Estimated by a model fitted to DFT

[ML-predicted HSE06] monoclinic hafnium dioxide, Nb-Ni pair (Nb_Hf–Niᵢ) (remark: shallow levels aren't counted): transition level above valence band (+1/0) = 3.69 eV
[estimated HSE06] wurtzite GaN (space group P63mc), Nb on Ga's site next to interstitial Cl (remark: shallow levels aren't counted): transition level above valence band (+1/0) = 2.47 eV